Estimates, from a fitted model

Columns: ML-estimated formation enthalpy [eV/atom]; ML-estimated thermal conductivity [W/(m K)]; ML-estimated modulus of compression [GPa]
AlS = -1.2 12 32
Ca2Rh = -0.32 38 43
MoO0.94Te1.06 (space group P63/mmc) = -1.1 12 56
manganese tungsten selenide MnWSe4 (space group C2/m, monoclinic) = -0.55 4.3 40
intermetallic MnMg (space group Pm-3m, cubic) = 0.01 19 58
silver palladium fluoride Ag2PdF4 = -1.3 1.1 57
Rb6Mn2Te3O19 = -1.6 1.7 40
Na14Cu3TeO13 = -1.5 2.3 51
strontium magnesium hydride Sr4Mg3H14 (space group P-62m, hexagonal) = -0.47 4.5 44
Ho6Mn2Si3Ni6Au2 = -0.67 3.9 120
tantalum sulfide TaS = -0.9 25 190
titanium cobalt arsenide TiCo2As = -0.59 12 190
vanadium tin bromide VSnBr = -0.61 2.0 39
rubidium barium fluoride Rb4BaF6 = -3.2 1.1 29
intermetallic EuAu2 = -0.75 24 68
Rb2NaLaCl6 = -2.4 0.79 18
Ti2N2O = -2.1 7.7 200
lithium rhodium fluoride Li5Rh3F14 = -2.4 2.5 50
rubidium sodium iridium chloride Rb2NaIrCl6 = -1.7 0.8 23
Na2SiH6 = -0.10 2.5 21
tantalum iodide TaI5 = -0.47 0.69 11
intermetallic CeGa4 = -0.50 17 78
GdPd1.75Cu0.25 = -0.8 16 110
mercury antimonide HgSb = 0.01 3.5 40
intermetallic Ta7W = -0.03 44 210
Ag4PbO4 = -0.42 1.1 79
Rb3SbS3 = -1.1 0.74 16
silver telluride Ag0.6Te0.4 = -0.10 1.4 51
Tm2Te1.6W2.4O11 = -2.5 1.7 80
Cu2GeB2S7 = -0.44 2.5 53
intermetallic PtCd = -0.38 160 150
neodymium cobalt selenide Nd4Co3Se10 (space group P2_1/c, monoclinic) = -1.4 1.0 68